Within ML-r2SCAN meta-GGA, the neutral v_Bi defect in orthorhombic Ba4BiInO8 (Cmmm, No. 65) (bismuth-rich environment) is found to have a formation energy of 7.9 eV.
Within ML-r2SCAN with HSE06 band edges, the Te_Sn defect in triclinic Cu2ZnSnSeS3 (P1, No. 1) (defect formation energy minimized over growth conditions) (remark: further charges may be stable) is found to have a formation energy with Fermi level in mid gap of 2.0 eV.
Within ML-r2SCAN meta-GGA, orthorhombic Cs14Ca12Hf3Mg6Ag15 (Pmm2, No. 25) is found to have a formation energy of -0.1 eV per atom.
NaSbO3/K0.5Ag0.5TaO3 on SrTiO3(001) was studied in an ML model of a dielectric-dependent hybrid with spin–orbit coupling (remark: this method failed a lab check), where its electron barrier from the first layer into the second equals 1.2 eV.
Within ML-r2SCAN+rVV10 with HSE06 band edges, the molybdenum disilicide (110)/ML tungsten disulfide contact (remark: this method failed a lab check) is found to have an electron barrier of 0.5 eV.
Within ML-r2SCAN meta-GGA, AlGaAs2(001) contacted by RuZn3 is found to have an interface energy of 0.9 J/m².
tetragonal tantalum oxide tribromide (TaOBr3) (P42/mnm, No. 136) was studied in ML-r2SCAN+rVV10, where its predicted band gap equals 2.3 eV.
orthorhombic Ru3Ga2Ge2 (Amm2, No. 38) was studied in ML-r2SCAN+rVV10, where its bulk modulus equals 195 GPa.